Machine-learning estimates for possibly hypothetical materials (not first-principles results):

According to ML-r²SCAN, Ca$_3$Ga$_2$Sn$_2$ (Immm, no. 71) has a lowest Drude plasma frequency of 1.23 eV.
According to ML-r²SCAN, GaNi$_2$Al$_2$ (Pnma, no. 62) has a lowest Drude plasma frequency of 3.59 eV.
At the ML-r²SCAN level, La$_3$NiPt$_3$ (Imm2, no. 44) shows a lowest Drude plasma frequency of 2.84 eV.
At the ML-r²SCAN level, Mg$_4$InGa$_2$Au$_5$ (Cm, no. 8) shows a lowest Drude plasma frequency of 5.11 eV.
According to ML-r²SCAN, NaBaAg (Cmcm) has a lowest Drude plasma frequency of 2.53 eV.
According to ML-r²SCAN, BeMo$_2$CN$_2$ (R3m, no. 160) has a lowest Drude plasma frequency of 1.52 eV.
According to ML-r²SCAN, Y$_5$Sn$_2$Sb (I4/mcm, no. 140) has a lowest Drude plasma frequency of 1.77 eV.
At the ML-r²SCAN level, Ca$_2$CuNi$_3$Ge$_3$PtRh (Pmma, no. 51) shows a lowest Drude plasma frequency of 2.35 eV.
At the ML-r²SCAN level, TiPdNi$_2$ (Pmmn, no. 59) shows a lowest Drude plasma frequency of 2.47 eV.
According to ML-r²SCAN, Y$_2$Au$_3$Sb (Pmm2, no. 25) has a lowest Drude plasma frequency of 2.82 eV.
At the ML-r²SCAN level, FeRh$_4$AuGa$_2$ (R$\bar{3}$, no. 148) shows a lowest Drude plasma frequency of 3.69 eV.
According to ML-r²SCAN, Sc$_3$Ir$_2$Ge$_4$ (C2/m, no. 12) has a lowest Drude plasma frequency of 2.18 eV.